Q: What does ML-HSE06 on a learned potential's paths give for oxygen vacancy (v_O) diffusion in Ba5CaV4W2O22 (P-1) (ion charge: -2, path: the easiest)?
A: The migration barrier is 0.67 eV.

Q: What does ML-r2SCAN+rVV10 with HSE06 band edges give for the Ru(10-11)/1L MoSSe (Se side down) junction (remark: this method failed a lab check)?
A: The electron barrier is 0.98 eV.